# Surrogate-model predictions

At the ML-DFT-HSE06 level, Be1 Ni2 S2 Se2 Si1 (P1, triclinic) shows a formation energy of -0.62 eV per atom.
At the ML-DFT-r2SCAN level, Ca<sub>11</sub>Pd<sub>4</sub>In<sub>9</sub> intermetallic (Fmmm, orthorhombic) shows a formation energy of -0.62 eV per atom.
At the ML-r2SCAN+rVV10 level, Cd1 F6 I6 K6 Sr2 (Pm, monoclinic) shows a hole mass of 2.57 m_e.
At the ML-DFT-r2SCAN level, cesium sodium oxide (CsNaO) (P2/c, monoclinic) (remark: without LO-TO splitting) shows a highest zone-center phonon frequency of 371 cm⁻¹.
At the ML-r2SCAN+rVV10 level, the Ba2 C1 Hf1 N4(2 0 -1) surface (C2/m, monoclinic) shows an ionization potential of 2.76 eV.
At the ML model of a dielectric-dependent hybrid with spin–orbit coupling level, the junction between β-In<sub>0.25</sub>Al<sub>0.75</sub>GaO<sub>3</sub> and β-AlGaO<sub>3</sub>, (001) orientation, at the in-plane lattice constant of β-Al<sub>1.25</sub>Ga<sub>0.75</sub>O<sub>3</sub> (remark: this method failed a lab check) shows an electron barrier from the first layer into the second of 0.61 eV.
According to ML-r2SCAN with HSE06 band edges, Te vacancy in Tl2HfTe3 (P21/m) (remark: further charges may be stable) has a transition level above valence band (0/-1) of 0.39 eV.
At the ML-DFT-r2SCAN level, Sr<sub>3</sub>Pd<sub>7</sub>Pt<sub>2</sub> intermetallic (R-3m, rhombohedral) shows a plasma frequency of 2.66 eV.
At the ML-DFT-r2SCAN level, the C1 Pd6 Pt5(0 1 0) surface (Cmmm, orthorhombic) shows a work function of 5.21 eV.
According to ML-DFT-r2SCAN, a neutral O vacancy defect in C<sub>8</sub>H<sub>11</sub>NO<sub>2</sub>S (P-1, triclinic) (O-rich conditions) has a formation energy of 2.07 eV.
At the ML-DFT-r2SCAN level, a neutral O vacancy defect in iron niobium oxide (Fe<sub>4</sub>Nb<sub>2</sub>O<sub>9</sub>) (Pbcn, orthorhombic) (O-rich conditions) shows a formation energy of 4.94 eV.
At the ML-DFT-r2SCAN level, BaPO3F (P21/c) (remark: without LO-TO splitting) shows a highest zone-center phonon frequency of 1188 cm⁻¹.